non-crystalline germanium-tellurium-selenium-sulfur (19 at.% Ge, 51 at.% Te, 27 at.% Se and 3 at.% S)
functional: ML-r²SCAN+rVV10
remark: a learned potential made the glass
formation energy E<sub>f</sub>: -0.02 eV/atom

Be2AlPN4 (Pm), neutral N vacancy, N-rich
functional: ML-r2SCAN meta-GGA
formation energy: 4.78 eV

amorphous gallium-silicon (81 at.% Ga and 19 at.% Si)
functional: ML-HSE06 hybrid DFT
remark: a learned potential made the glass
predicted band gap excluding tail states: 2.01 eV

AlSb/In0.25Al0.25Ga0.5As0.5Sb0.5 on InP(001)
functional: ML-HSE06+SOC
remark: this method failed a lab check
conduction band lineup (In<sub>0.25</sub>Al<sub>0.25</sub>Ga<sub>0.5</sub>As<sub>0.5</sub>Sb<sub>0.5</sub> measured from AlSb): -0.23 eV